Surrogate-model predictions

Formula, Method, Work of separation [J/m²]
orthorhombic TlF₃(010) covered by tetragonal CdZnTe₂(112) [zincblende (110)], surrogate r²SCAN+rVV10, 0.75
cubic Ba₂MgWO₆(110) covered by orthorhombic KO(110), surrogate r²SCAN+rVV10, 0.8